Properties predicted by machine learning for known or invented materials (not calculations).

ML-r²SCAN+rVV10 run on bilayer Na2Sn(OH)6 (remark: this method failed a lab check) finished: work of separation W_sep = 0.434 J/m2